Machine-learning estimates, not calculations

surrogate HSE06 gives the nearest-neighbour configuration of the K interstitial and an extra Cu atom between lattice sites in monoclinic HfO2 (P21/c) (remark: shallow levels aren't counted) a E(+3/+2) − E_VBM of 2.14 eV.
ML-estimated HSE06 predicts that beryllium substituting for carbon next to substitutional phosphorus on the silicon sublattice in 4H-SiC has a binding energy for all-neutral constituents of 3.86 eV.
surrogate HSE06 gives Cl on the O site next to a Cu interstitial in alpha-Al2O3 (R-3c) a defect-pair binding energy for Cl_O(+1) + Cu_i(+2) → Cl_O–Cu_i(+3) of -0.49 eV.